compound  space group  case  functional  surface energy [J/m²]
BeSrCl4(001) surface  Pnma, orthorhombic  -  ML-r²SCAN  0.18
Ti2Si(010) surface  Cmcm, orthorhombic  -  ML-r²SCAN  1.97
FeLa2B10(010) surface  Pbam, orthorhombic  -  ML-r²SCAN  2.54
La3Mg4S14(31-3) surface  C2/c, monoclinic  -  ML-r2SCAN+rVV10  0.61
GaHf2O4  Imm2  (211) surface  ML-r²SCAN  0.96
MgSrSbF(100) surface  P4/nmm, tetragonal  -  ML-r²SCAN  0.69
VZr2Si(111) surface  P42/n, tetragonal  -  ML-r²SCAN  2.00
Sn4Pa2O9(100) surface  P1, triclinic  -  ML-r²SCAN  0.27
GaAlSrH(102) surface  P4/nmm, tetragonal  -  ML-r²SCAN  0.68
Rh2MgY2(010) surface  C2/c, monoclinic  -  ML-r²SCAN  1.24
Lu4Si6P3N17(010) surface  Cm, monoclinic  -  ML-r²SCAN  2.17
NiSnI4  C2/m  (100) surface  ML-r2SCAN+rVV10  0.15
NbTb2(110) surface  I4/mmm, tetragonal  -  ML-r²SCAN  1.06
Rh2YGe(10-10) surface  P63/mmc, hexagonal  -  ML-r2SCAN+rVV10  1.97
In2Si(001) surface  I4/mcm, tetragonal  -  ML-r²SCAN  0.47
ZnInNOF6  Pnma  (011) surface  ML-r²SCAN  0.38
Ge9ON7(0001) surface  P3m1, trigonal  -  ML-r²SCAN  0.10
BaPt2GeSb  P21/m  (101) surface  ML-r²SCAN  0.74
CsNO3  R3m  (11-20) surface  ML-r²SCAN  0.14
NaBH3(101) surface  P21/c, monoclinic  -  ML-r2SCAN+rVV10  0.29
C8H7IO2Ru(01-1) surface  P-1, triclinic  -  ML-r2SCAN+rVV10  0.09
Tl2PuCeTe2S2(010) surface  Cm, monoclinic  -  ML-r2SCAN+rVV10  0.57
Pt3AgSi6  I4/mmm  (211) surface  ML-r²SCAN  0.92
In4ZnSr5(112) surface  P4/mmm, tetragonal  -  ML-GGA-PBEsol  0.63
Ti30YC31(10-17) surface  R-3, rhombohedral  -  ML-r²SCAN  1.96
Zn4Se3S  R3m  (0001) surface  ML-r2SCAN+rVV10  0.68
InAl12Ba3SbS21(100) surface  P213, cubic  -  ML-r²SCAN  0.53
Nb2Sr2O5(112) surface  P4/mmm, tetragonal  -  ML-r²SCAN  1.07
Cr3Pd2  C2/m  (100) surface  ML-r²SCAN  1.86
SnZrS3(102) surface  Pnma, orthorhombic  -  ML-r²SCAN  0.20
In2SrP2(10-12) surface  P63/mmc, hexagonal  -  ML-r2SCAN+rVV10  0.97
Nb2KRb3Cs2O8(11-20) surface  R3, rhombohedral  -  ML-r²SCAN  0.28